# Estimates from a network trained on simulations for possibly hypothetical materials

KxNa1−xTaO3 (x = 0.5)/SrSnO3 heterojunction (substrate: NaNbO3(001)); an ML model of a dielectric-dependent hybrid + spin-orbit coupling (remark: this method failed a lab check); ΔE_v (K0.5Na0.5TaO3 relative to SrSnO3) 0.4 eV